Estimates, from a fitted model

Columns: ML-estimated specific resistance [μΩ·cm]; ML-estimated bulk modulus [GPa]; ML-estimated volume per atom [Å³/atom]; ML-estimated formation enthalpy [eV/atom]; ML-estimated melting point [K]
PrAgGe (praseodymium silver germanide): 148 82 22.2 -0.68 1592
TiCl: 106 39.6 19.16 -1.34 1198
MnNiBi: 44.1 79 18.79 -0.12 1134
Li₂Ni₃Si₅ (lithium nickel silicide): 29.8 125 12.67 -0.41 1255
intermetallic ErRhSn₃: 68 90 22.3 -0.65 1327
Sr₂YCu₄O₈: 171 117 12.61 -1.97 1610
LaVBi3: 108 60 28.0 -0.53 1184
SrB2: 40.3 99 14.99 -0.27 2094
V₂SmC (vanadium samarium carbide): 83 135 15.11 -0.43 1981
MoRhO₂ (molybdenum rhodium oxide): 22.7 226 11.49 -1.35 1724
Hf4Mn2O: 140 156 16.45 -0.92 1946
intermetallic Pr₂₆Ru₈Al₉: 200 57 26.7 -0.39 1032
Sr₂Re₂.₈₅Mo₀.₁₅O₉ (strontium rhenium molybdenum oxide): 135 135 13.04 -2.22 1681
hexagonal V₂TiGaC₂ (vanadium titanium gallium carbide) (P6₃/mmc, #194): 51 195 11.43 -0.67 2178
SiRh2: 76 226 13.10 -0.72 1857
intermetallic Ce₂Pd₃Sn₉: 65 80 23.4 -0.61 1151
KRe₂O₆ (potassium rhenium oxide): 57 164 13.61 -1.79 1509
LaCrVO (lanthanum chromium vanadium oxide): 288 98 16.42 -1.37 1719
Y₃AlN (yttrium aluminum nitride): 42.2 94 21.4 -1.03 2015
PrIr₂Sb₂ (praseodymium iridium antimonide): 106 134 20.9 -0.74 1888
GaNi₃Ge₂ (gallium nickel germanide): 36.9 140 13.09 -0.35 1099
NbCo₂Au₂C (niobium cobalt gold carbide): 64 204 13.15 -0.12 1425
YIr₂Ge₂ (yttrium iridium germanide): 54 164 17.27 -0.80 1984
BaGe₂Rh₂: 35.2 67 20.8 -0.78 1628
Ca₁₉In₉N₉ (calcium indium nitride): 76 52 22.4 -0.80 1324
Zr₂GeO: 98 159 15.89 -1.85 2064
intermetallic SrAlLa: 137 31.5 33.9 -0.26 1091
Nb₄SiO: 62 224 14.94 -1.03 2324
Fe₁.₄Mn₀.₆C (iron manganese carbide): 137 186 9.55 -0.01 1489
VPRu: 225 221 12.96 -0.75 1931
hexagonal CrFe₀.₆Ni₀.₄Sb (chromium iron nickel antimonide) (P6₃/mmc, #194): 266 97 16.21 -0.13 1232
intermetallic Er₃Ir₄Mg₁₃: 35.9 72 20.5 -0.37 1280